Estimates, from a fitted model

Columns: ML-estimated melting point [kelvin]; ML-estimated room-temperature thermal conductivity [W/(cm K)]; ML-estimated volume per atom [Å³]; ML-estimated Debye temperature [kelvins]
CuAlAs2Se6 is 767 0.0128 24.3 194
La2TeBr4 is 1185 0.0076 31.0 182
Zr2Pt is 1876 0.093 20.0 204
ZrNd2O5 is 2537 0.0278 14.77 425
Cs2SiSe3 is 926 0.0064 36.8 122
hexagonal Nb2As0.37CS0.63 (P63/mmc) is 2493 0.192 13.86 474
NdCoB is 1441 0.125 16.01 293
SrZr2O5 is 2486 0.0328 13.55 517